## MgTa2O6 (magnesium ditantalate) in No. 7
ML-r2SCAN+U results
average electron effective mass: 1.48 m0

## L12 HfIr3(100)/monoclinic HfZrO4(001) [ferroelectric hafnia (100)] junction
ML-r2SCAN+rVV10 results
remark: this method failed a lab check
work per unit area to separate the interface into two free surfaces: 2.83 J/m^2